Machine-learning estimates, not calculations

compound; functional; remark; ideal work of separation [J/m2]
Fm-3m ThN(100) on Pm-3m ScPt3(100); surrogate r²SCAN+rVV10; -; 3.77
Pm-3m TmAu(100) on Fm-3m HoN(100); surrogate r²SCAN+rVV10; this method failed a lab check: work of separation; 2.62
Ti(0001) coating on Ni₂Si(100) (Co2Si structure); surrogate r²SCAN+rVV10; this method has passed no lab check, and failed one on pairs that react; 4.54
I4/mmm WSi2(001) on Fm-3m HgF2(100); surrogate r²SCAN+rVV10; this method failed a lab check: work of separation; 3.49
B2 ErMg(111) deposited on hexagonal YCu₅(112̄1); surrogate r²SCAN+rVV10; -; 2.75
hexagonal Tc(101̄0) deposited on cubic ScNiBi(110); surrogate r²SCAN+rVV10; this method failed a lab check: work of separation; 3.06
Fm-3m Rb2Se(111) on Pca21 Bi2MoO6(120); surrogate r²SCAN+rVV10; -; 0.68
hexagonal NbN(101̄0) deposited on hexagonal PtSb(101̄1); surrogate r²SCAN+rVV10; -; 1.23
bcc Ta(100) deposited on tetragonal MgSiAs₂(110); surrogate r²SCAN+rVV10; this method failed a lab check: work of separation; 3.31
orthorhombic Ni₂Ge(001) deposited on hexagonal Pt₂Ge(101̄0); surrogate r²SCAN+rVV10; -; 3.48
fluorite-type NiSi₂(111) deposited on cubic RuAl(111); surrogate r²SCAN+rVV10; -; 5.29
fcc Co(100) deposited on hexagonal Pd₂Ge(112̄1); surrogate r²SCAN+rVV10; -; 3.46